Estimates for ideal, clean interfaces

film of MnGa (001) on ZrTe (10$\bar{1}$0); ML-estimated r2SCAN+rVV10; work of separation: 1.84 J/m²
P-31m Ta2N(11-2-1) on Pnma NdGaO3(110); ML-estimated r2SCAN+rVV10 (remark: this method failed a lab check: work of separation); work of separation: 2.43 J/m²